Rough figures, taken from calculations and perturbed at random

alpha-aluminum oxide, H_i–Zr_Al complex | approximate HSE | binding energy (positive if they attract) (between neutral defects): 3.78 eV
4H-silicon carbide, P_C–Be_Si complex | approximate HSE | binding energy (positive if they attract) (Fermi level at the valence band's top): 1.16 eV
monoclinic hafnia (P2_1/c), Sc_Hf–S_O complex | approximate HSE (remark: a level of S_O–Sc_Hf may be missing) | binding energy (positive if they attract) (S_O(+2) + Sc_Hf(-1) → S_O–Sc_Hf(+1)): 0.67 eV
bixbyite In2O3 (Ia-3), Si on In's site next to Ti on In's site | approximate HSE | binding energy (positive if they attract) (Si_In(+1) + Ti_In(+1) → Si_In–Ti_In(+2)): -0.11 eV